Output of a DFT surrogate (not simulated directly):

| compound | symmetry | method | remark | result |
|---|---|---|---|---|
| monolayer WSi2N4 on Cu(100) | - | ML-r²SCAN+rVV10 with HSE06 band edges | this method failed a lab check | electron barrier 0.69 eV |
| Be4BCl3F8 | Amm2 | ML-r²SCAN | - | hole mass 3.8 m_e |
| amorphous W0.79Cu0.11Al0.1 | - | ML-r²SCAN | a learned potential made the glass | density 16.20 g/cm³ |
| Cr3Sr7O13Br | P-1 | ML-r²SCAN+U | - | hole mass 18.3 m_e |
| Y10Co5Ni3Pd12 | P4/mmm | ML-r²SCAN | - | shear modulus 43.4 GPa |
| amorphous Ga2O3 on AlGaAs2 | - | ML-r²SCAN with hybrid band edges | a learned potential made the glass; this method failed a lab check | electron barrier -0.85 eV |
| InGaAs (In content 93.75%)–InGaP (In content 81.25%) heterointerface (substrate: In0.5Ga0.5As(110)) | - | ML-HSE06 with spin–orbit coupling | this method failed a lab check | electron barrier from the first layer into the second 0.38 eV |
| SrCr2(SeO3)4 | P-1 | ML-r²SCAN+U | - | hole mass 8.6 m_e |
| CrRh2Zn | Fm-3m | ML-r²SCAN | without LO-TO splitting | top optical phonon 239 cm⁻¹ |
| La5MgFe2Ge6Pd15 | R-3m | ML-r²SCAN | - | plasma frequency 2.39 eV |
| Ti2CuAu | P4/nmm | ML-r²SCAN | - | shear modulus 61 GPa |
| Ba10NiZn4W5O30 | C2/m | ML-r²SCAN | - | mean electron mass 2.38 electron masses |
| amorphous Se0.63Ga0.25As0.12 | - | ML-r²SCAN+rVV10 | a learned potential made the glass | formation energy -0.37 eV/atom |
| KLaNb2O7 | Pmc21 | ML-r²SCAN | - | hole mass 4.6 m_e |
| vanadium tetraphosphide/InAlP2(001) interface | - | ML-r²SCAN | - | interface energy 1.04 J/m² |
| ZrTiN3 | C222 | ML-GGA-PBEsol | - | bulk modulus 214 GPa |